Properties predicted by machine learning for possibly hypothetical materials (not first-principles results).

InSc₅Pd₆ (space group Immm) | ML-DFT-r2SCAN | plasma frequency 4.69 eV
SrLaAuSe₃ (space group Pnma), Se interstitial | ML-DFT-HSE06 (remark: further charges may be stable) | transition level above valence band (0/-1) 1.48 eV